Approximate values from a learned model

[ML-r²SCAN] SrF2 (space group Pbcn): static dielectric constant = 7
[ML-r2SCAN+U and HSE06] Pb4Ga4Ca3BaO24 (space group R3c): static dielectric constant = 13
[ML-r2SCAN+rVV10] AlGaP2 (space group I-42d): static dielectric constant = 10
[ML-r2SCAN+U and HSE06] V3NiO8 (space group P1): static dielectric constant = 21
[ML-HSE] Al3InLa4As8 (space group P3121): static dielectric constant = 22
[ML-r2SCAN0] LaSnF5 (space group C2/c): static dielectric constant = 13
[ML-r2SCAN+U and HSE06] BaMo2O16Sb4 (space group P21/c): static dielectric constant = 15
[ML-r2SCANh] CsIn3AgP2O10 (space group P2): static dielectric constant = 10